Estimates, from a fitted model

Columns: ML-estimated volume per atom [Å³ per atom]; ML-estimated hardness [HV]; ML-estimated Young's modulus [GPa]; ML-estimated Debye characteristic temperature [K]; ML-estimated bulk modulus [GPa]
AuH6C3O9 (space group P-1) | 10.7 186 23.5 251 16.5
As2 Cu1 | 18.4 509 105 296 83
Cu3 F18 K2 Mg2 Mn3 | 12.8 405 80 375 66
As2 F12 O8 Se4 Zn1 | 14.5 205 33.6 238 23.3
Na1 O13 Ta5 | 12.3 940 148 362 185
Al2 Ba4 Cl5 Se4 | 30 163 40.1 201 32.0
Ba2 Fe3 O12 Si3 (space group No. 230) | 13.5 765 109 431 89
Au4 Be1 F3 O6 Rb1 | 15.2 408 57 213 50
Ag1 Na5 S27 Ti6 | 22 163 34.4 255 27.5
K0.1Na1.9O2 | 13.0 197 65 454 48.4
Pt0.85Pd0.15Pb | 21 237 89 168 104
Tb2.55Eu0.45GaO6 | 13.9 1023 164 403 150
K0.25Rb0.75BePO4 | 13.1 530 89 483 54
Ca3Ga2N3.4P0.6 | 15.1 928 154 481 98
Se1 Te1 Zr1 (space group No. 12) | 27 145 51 198 34.1
Cl9 Rb3 Ti2 (space group No. 194) | 28 117 21.2 182 15.2
Al1 C1 Li1 | 10.1 1293 270 960 118
Fe1 O6 Se2 Sr1 | 14.7 342 63 311 51
H5 I1 K3 N2 | 19.2 84 18.3 202 13.6
As3 Br1 O12 Sr5 | 15.8 347 88 369 75
Br2 F1 H15 I6 N2 (space group No. 14) | 18.4 61 12.6 147 11.2
B3 Be2 Li1 O7 | 8.9 898 129 709 68
ScPdSb2 | 21 333 89 240 88
Cd2 S16 Si7 | 23 272 42.3 281 29.6
S7 W6 | 18.5 531 86 212 72
HoCuO3 | 11.8 906 173 421 147
Rb3TlGe5H2O14 | 15.2 371 57 283 45.0
Na2LaTa2O7 | 13.4 709 156 416 105
Ca3 Cl6 O20 Sb12 Si1 | 18.1 264 49.9 259 34.7
Ho2 Tl1 | 27 146 71 179 60
Ga3 Gd2 Pt9 | 16.7 499 168 243 179
Ag2 Cu1 Pb6 S20 Te4 | 25 137 35.7 180 30.8